Machine-learned estimates follow: all values approximate what the named method would give, and none is a calculation or measurement. Some random noise has been added.

What does ML-estimated HSE06 give for the total binding energy (fully separated minus clustered, neutral charge states throughout) of the BGeV complex in diamond cubic elemental silicon? about 1.08 eV.
In this work, the minimum segregation energy (interface minus semiconductor interior, at the most favourable site) for the carbon interstitial at the Ni3Ge/Si(100) interface (remark: an idealized interface) at the ML-estimated r2SCAN level is -2.2 eV.
The table lists the ML-estimated HSE06 Eb (isolated defects minus complex) for neutral pair from neutral constituents for a pair made of the H interstitial and the vanadium interstitial in cubic indium oxide as about 0.5 eV.
With the ML-estimated r2SCAN functional, the relaxed adhesion energy (work per area to split the interface, minimized over which surface keeps the impurity) for NiAl(110) deposited over an amount of fluorine equivalent to 0.44 ML on NiSi(111) (remark: not checked against measurements) works out to 1.0 J/m^2.
Method: ML-estimated r2SCAN; property: segregation energy (final minus initial energy as the dopant leaves the semiconductor interior for the best interface site); structure: Ni2Si on SiGe(100) with an extra chromium atom between lattice sites at the interface (remark: an idealized interface); value: -1.9 eV.
Checked the ML-estimated r2SCAN dopant segregation energy (positive if the dopant prefers the semiconductor interior to every interface site) for an interface between PtSi (MnP type) and Ge(110) containing substitutional aluminum (remark: an idealized interface) and got -1.54 eV.
The work of separation (relaxed separated slabs minus the joined interface, per unit area, with the impurity on its preferred side) for rock salt-structured TaN(001) coated with Ag(111), with sulfur impurities at 1.1e15 cm⁻² at the boundary (remark: not checked against measurements), according to ML-estimated r2SCAN, is about 0.75 J/m^2.
The total binding energy (fully separated minus clustered, neutral charge states throughout) for the Ga3ZnV cluster in diamond-cubic Ge, according to ML-estimated HSE06, is 2.68 eV.
Evaluating the segregation energy (dopant energy at the best interface site minus that inside the semiconductor) for a single silver interstitial at the junction of MoIr3 and SiGe(100) (remark: an idealized interface) with ML-estimated r2SCAN gives about -2.26 eV.
What does ML-estimated HSE06 give for the total complex binding energy (summed formation energies of the neutral constituents minus that of the neutral cluster) of a monovacancy with one Sb and three Sn substituted in its first shell in α-Ge? about 3.4 eV.
For the TiAl(101)/baddeleyite-structured HfO2(111) interface with 6.2e14 oxygen atoms per square centimetre (remark: this method failed a lab check: a work of adhesion's change between two substrates), the interfacial work of separation (both surfaces relaxed, impurity retained by the one that binds it more strongly) at the ML-estimated r2SCAN+rVV10 level of theory is 1.7 J/m^2.
We consider the palladium interstitial held at a cluster of three B substituted next to a vacancy in α-germanium, for which the ML-estimated HSE06 sequential binding energy (energy with which the preformed neutral cluster holds one further neutral interstitial) is 3.25 eV.
Note that the ML-estimated HSE06 incremental interstitial binding energy for the complex formed when one molybdenum atom in an interstitial position joins a vacant site bordered by two B in substitutional positions in diamond cubic elemental silicon (remark: all defects neutral) is about 3.82 eV.
Based on ML-estimated r2SCAN, the relaxed separation energy per unit area for Ag(111) in contact with rock salt-structured TaN(001) across an interface containing carbon at a dose of 1.3e15 cm^-2 (remark: not checked against measurements) is estimated at about 1.17 J/m^2.
The ML-estimated r2SCAN+rVV10 value of the separation energy per unit area (after relaxation, impurity kept on the side that minimizes the energy) for the In(101)/Al-ended AlB2(0001) boundary decorated with 5.7e14 nitrogen atoms per square centimetre (remark: this method has passed no lab check, and failed one on pairs that react) is about 0.9 J/m^2.
For the binding energy (positive if they attract) (between neutral defects) for the ruthenium-tungsten pair (Ru_Si–W_Si) in diamond cubic Si, the ML-estimated HSE06 value is 1.3 eV.
